Estimated by a model fitted to DFT

SrSi6N8 (010) [Imm2]/Ga2O3 (01-12) [R-3c] interface by ML-estimated r2SCAN+rVV10 → work of interfacial separation 2.2 J m⁻²
P6222 CrSi2(10-10) on F-43m AlSb(110) by ML-estimated r2SCAN+rVV10 → work of interfacial separation 2 J m⁻²
Mo2N (101) [I41/amd]/MgSe2 (110) [Pa-3] interface by ML-estimated r2SCAN+rVV10 (remark: this method failed a lab check: work of separation) → work of interfacial separation 3 J m⁻²
NbAs2 (20-1) [C2/m]/Co2MnSi (111) [Fm-3m] interface by ML-estimated r2SCAN+rVV10 → work of interfacial separation 3.1 J m⁻²
P42/mnm IrO2(100) on P-3m1 BaMg2P2(0001) by ML-estimated r2SCAN+rVV10 (remark: this method failed a lab check: work of separation) → work of interfacial separation 1.7 J m⁻²
Hf2Ge (112) [I4/mcm]/Ti6O (10-10) [P-31c] interface by ML-estimated r2SCAN+rVV10 → work of interfacial separation 4.3 J m⁻²
P63mc PbI2(0001) [4H polytype] on Fm-3m NaCl(110) by ML-estimated r2SCAN+rVV10 → work of interfacial separation 0.2 J m⁻²
Cr3Si (100) [Pm-3n]/Ag (100) [Fm-3m] interface by ML-estimated r2SCAN+rVV10 → work of interfacial separation 2.6 J m⁻²
AuSn4 (001) [Ccce]/Zr (0001) [P63/mmc] interface by ML-estimated r2SCAN+rVV10 → work of interfacial separation 2.8 J m⁻²
Al(111) on YVO4(110) (zircon structure) by ML-estimated r2SCAN+rVV10 (remark: this method failed a lab check: a work of adhesion's change between two substrates) → work of separation (WoS) 0.8 J m⁻²
SmSF (001) [P4/nmm]/Cu2ZnGeSe4 (001) [I-42m] interface by ML-estimated r2SCAN+rVV10 → work of interfacial separation 0.7 J m⁻²
SmRh (100) [Pm-3m]/MgSc2S4 (100) [Fd-3m] interface by ML-estimated r2SCAN+rVV10 (remark: this method failed a lab check: work of separation) → work of interfacial separation 2 J m⁻²